Estimated by a model fitted to DFT

TiGe₂(010) (Fddd) grown on Fe₂O₃(0001) (R3̄c); estimated r2SCAN+rVV10 (remark: this method failed a lab check: work of separation); interface separation energy: 1.8 J/m²
P-62m Pd2Si(10-10) on I4/mmm Y2BiO2(101); estimated r2SCAN+rVV10; interface separation energy: 1.4 J/m²
ZrO₂(111) (Fm3̄m) grown on RuSb₂(110) (Pnnm); estimated r2SCAN+rVV10; interface separation energy: 0.5 J/m²
W(110) on Si-ended Mo5Si3(110) (W5Si3 structure); estimated r2SCAN+rVV10 (remark: this method has passed no lab check, and failed one on pairs that react); work of interfacial separation per unit area: 4.3 J/m²
Sr(001)/CaO(110) (rock salt type) interface; estimated r2SCAN+rVV10 (remark: this method failed a lab check: a work of adhesion's change between two substrates); work of interfacial separation per unit area: 1.1 J/m²
CuAu(110) (P4/mmm) grown on BaMg₂Bi₂(0001) (P3̄m1); estimated r2SCAN+rVV10 (remark: this method failed a lab check: work of separation); interface separation energy: 1.5 J/m²
RbDyS₂(0001) (R3̄m) grown on InSiTe₃(0001) (P3̄1m); estimated r2SCAN+rVV10; interface separation energy: 0.3 J/m²
ZrTe₃(001) (P2₁/m) grown on NiAs(101̄0) (P6₃/mmc); estimated r2SCAN+rVV10; interface separation energy: 0.4 J/m²
In(101) on Sr2TiO4(001) (K2NiF4 structure); estimated r2SCAN+rVV10 (remark: this method failed a lab check: a work of adhesion's change between two substrates); work of interfacial separation per unit area: 0.7 J/m²
Pd(100) (Fm3̄m) grown on HgIn(011̄2) (R3̄m); estimated r2SCAN+rVV10; interface separation energy: 3.2 J/m²
Hf₅Al₃N(101̄1) (P6₃/mcm) grown on Sc₂Si₂O₇(110) (C2/m); estimated r2SCAN+rVV10 (remark: this method failed a lab check: work of separation); interface separation energy: 1.5 J/m²
TiTc(110) (Pm3̄m) grown on HfO₂(110) (Pca2₁); estimated r2SCAN+rVV10 (remark: this method failed a lab check: work of separation); interface separation energy: 2.3 J/m²